Machine-learning estimates, not calculations

| Compound | Symmetry | Case | Functional | Remark | Result |
|---|---|---|---|---|---|
| bixbyite In2O3 | - | F on O's site next to interstitial Fe | ML-predicted HSE06 | - | defect-pair binding energy for F_O(+1) + Fe_i(+2) → F_O–Fe_i(+3) -0.72 eV |
| zinc-blende SiGe | F-43m | B atom occupying a Ge site next to O in place of one Si atom, an ordered alloy | ML-estimated HSE06 | - | binding energy (positive if they attract) (between neutral defects) 1.02 eV |
| germanium | - | Ag on Ge's site next to interstitial F | ML-estimated HSE06 | - | stabilization energy of the pair in Ag_Ge(0) + F_i(+1) → Ag_Ge–F_i(+1) 0.62 eV |
| monoclinic HfO2 | P21/c | Si_O-N_i complex | surrogate HSE06 | shallow levels aren't counted | CBM-referenced depth of ε(-1/-3) 1.48 eV |
| wurtzite GaN | P63mc | Fe-on-Ga substitution paired with one Mn atom in place of a host Ga atom at nearest-neighbour distance | ML-HSE06 | - | binding energy (positive if they attract) (Fe_Ga(0) + Mn_Ga(-1) → Fe_Ga–Mn_Ga(-1)) 0.22 eV |
| Hf0.5Zr0.5O2 in hafnia's polar orthorhombic form, with Hf and Zr in alternate (001) planes | - | Li_i defect directly beside one Zr atom in an interstitial position | ML-estimated HSE06 | shallow levels aren't counted | thermodynamic charge transition level (+3/+1) from the valence band 4.21 eV |
| bixbyite Y2O3 | - | Al on Y's site next to interstitial Ni | ML-estimated HSE06 | shallow levels aren't counted | transition level above valence band (+1/0) 3.21 eV |
| GaSb | F-43m | interstitial Se diffusion, zinc-blende, charge 0 | surrogate HSE06 | - | energy barrier for diffusion (excluding formation) 0.94 eV |
| silicon | - | Pd on Si's site next to interstitial Li | surrogate HSE06 | - | complex binding energy for total charge -1 0.9 eV |
| β-Si3N4 | - | substitutional Mg on the Si site adjacent to substitutional Ta on the Si site | ML-estimated HSE06 | - | energy lowering upon pairing, Mg_Si(-2) + Ta_Si(0) → Mg_Si–Ta_Si(-2) 0.27 eV |
| rock-salt MgO | - | Al_Mg-Sn_Mg complex | estimated HSE06 | - | binding energy for Al_Mg(+1) + Sn_Mg(+2) → Al_Mg–Sn_Mg(+3) -0.72 eV |
| hexagonal La2O3 | - | Be-on-La substitution as a nearest neighbour of Ni at a site normally held by La | surrogate HSE06 | - | binding energy of the pair in charge state +1 0.8 eV |